# Neural-network predictions for real and hypothetical materials

We ran ML-r2SCAN+D4 on the (331) surface of FeTiTe in F-43m and found that its ionization energy is 3.88 eV. When the (0001) surface of ZnCO3 in P63/m is calculated with ML-r2SCAN+rVV10, the ionization energy is 6.68 eV. We ran ML-r2SCAN+U on the Sr₃Ca₅Ti₈O₂₄(141) surface in Pbcn and found that its ionization energy is 6.24 eV. When the Zr₄Sb₁₀SeO₁₁(112̄0) surface in R3m is calculated with ML-r²SCAN, the ionization energy is 4.56 eV. When the Ca₂As₃(111̄) surface in P2/c is calculated with ML-r²SCAN, the ionization energy is 3.87 eV. When the (111) surface of NaGeSe2 in P2/c is calculated with ML-r2SCAN+rVV10, the ionization energy is 5.20 eV. When the (30-1) surface of LaY3S6 in P21/m is calculated with ML-r²SCAN, the ionization energy is 6.19 eV. When the SrScRhS₄(011̄5) surface in R3m is calculated with ML-r²SCAN, the ionization energy is 4.69 eV.